Properties predicted by machine learning for known or invented materials (not simulated directly).

When K3Mn2VPbO8 (#62) is calculated with ML-r2SCAN+U and HSE06, the electronic permittivity is 3.4.
We ran ML-r2SCAN+rVV10 with HSE06 band edges on Pd (001)/AlN (10−10) and found that its electron barrier is 3.6 eV.
When amorphous Ta77Te23 oxide is calculated with ML-r2SCAN+rVV10 (remark: a learned potential made the glass), the density is 7.0 g/cm³.
When Ta4Ge3As5 (#111) is calculated with ML-DFT-r2SCAN, the resistivity at 300 K is 55 μΩ cm.